# Properties predicted by machine learning for known or invented materials (not simulated directly)

Crystal; Symmetry; Case; Method; Migration barrier [eV]
ScTa4B3H3; Cmmm; B migration by the vacancy mechanism, path: the easiest; ML-r2SCAN on a learned potential's paths; 2.42
Ta5Zn21Ga14; Fm-3m; Zn migration by the interstitial mechanism, path: the easiest; ML-r2SCAN on a learned potential's paths; 0.46
BaDy3Zn17; Amm2; Zn migration by the vacancy mechanism, path: the easiest; ML-r2SCAN on a learned potential's paths; 0.43
zinc(II) fluoride (ZnF2); P4_2/mnm; Zn_{i} migration, ion charge: 2, path: the easiest; ML-r2SCAN on a learned potential's paths; 0.42
Zn4RbP3; P4/mmm; P_{i} migration, path: the easiest; ML-r2SCAN+rVV10 on a learned potential's paths; 0.66
CdS; P63mc; S migration by the vacancy mechanism, charge: -2, path: the easiest; ML-r2SCAN on a learned potential's paths; 1.16
CaYCuTe2S; Cmcm; Cu migration by the vacancy mechanism, charge: 1, path: the easiest; ML-r2SCAN on a learned potential's paths; 0.67
In3Hf2Sc3; P6_3/mcm; Sc vacancy migration, path: the easiest; ML-r2SCAN on a learned potential's paths; 1.18